Surrogate-model predictions

Mg (0001)/lithium niobate-structured LiNbO3 (11−20) was studied in ML-estimated r2SCAN+rVV10 (remark: this method failed a lab check: a work of adhesion's change between two substrates), where its work of separation W_sep equals 1.14 J/m2.

CuZn (110)/rock salt-structured CaO (001) was studied in ML-estimated r2SCAN+rVV10 (remark: this method failed a lab check: a work of adhesion's change between two substrates), where its work of separation W_sep equals 0.87 J/m2.

a NbSi2 (10-10)/CuTe (001) junction was studied in ML-estimated r2SCAN+rVV10, where its work of separation W_sep equals 1.22 J/m2.

RuAl (110)/FeB-structured HfSi (111) was studied in ML-estimated r2SCAN+rVV10 (remark: this method has passed no lab check, and failed one on pairs that react), where its work of separation W_sep equals 3.67 J/m2.